Values estimated by a neural network for materials that may not exist (not calculations)

With ML-r2SCAN, we obtain for amorphous Al40As16Ga26Se18 (remark: a learned potential made the glass) a static dielectric constant of 14.3. Calculations on glassy Si<sub>50</sub>C<sub>39</sub>H<sub>11</sub> (mass density 2.254 g cm⁻³) with ML-r2SCAN (remark: a learned potential made the glass) yield a static dielectric constant of 10.9. Calculations on amorphous As33Te46Se21 with ML-r2SCAN (remark: a learned potential made the glass) yield a static dielectric constant of 21.6. Calculations on glassy Hf<sub>0.83</sub>Lu<sub>0.17</sub>O<sub>1.539</sub>N<sub>0.251</sub> with ML-r2SCAN (remark: a learned potential made the glass) yield a static dielectric constant of 20.1.